Estimated by a model fitted to DFT

Formula	Theory	Work of separation [J/m^2]
dicalcium germanide (001) [Pnma] deposited on scandium borate (10-14) [R-3c]	surrogate r2SCAN+rVV10	1
RuAl2 (111) [Fddd] deposited on platinum(II) sulfide (110) [P42/mmc]	surrogate r2SCAN+rVV10	2.6